Rough figures, taken from calculations and perturbed at random

According to approximate HSE06, F on O's site next to Sc on Hf's site in monoclinic HfO2 (P21/c) has a (+1/0) charge transition level above the VBM of 0.5 eV. According to approximate r2SCAN, interstitial oxygen diffusion in 3C-SiC (charge state 0) (remark: r2SCAN's barrier changed by +0.33 eV from the smaller supercell to the larger, so it may not be converged in the cell's size) has a barrier to long-range migration in three dimensions of 3 eV. According to approximate HSE06, the aluminum-nitrogen pair (Al$_{\mathrm{Ga}}$–N$_{\mathrm{i}}$) in Ga1 N1 has a binding energy of the complex (positive means attraction) for Al$_{\mathrm{Ga}}^{0}$ + N$_{\mathrm{i}}^{+3}$ -> (Al$_{\mathrm{Ga}}$–N$_{\mathrm{i}}$)$^{+3}$ of -0.13 eV. According to approximate HSE06, the fluorine-lanthanum pair (F$_{\mathrm{O}}$–La$_{\mathrm{Hf}}$) in monoclinic ordered Hf$_{0.5}$Zr$_{0.5}$O$_{2}$ (No. 7) (an ordered alloy) has a binding energy of the complex (positive means attraction) for neutral defects of 4.47 eV.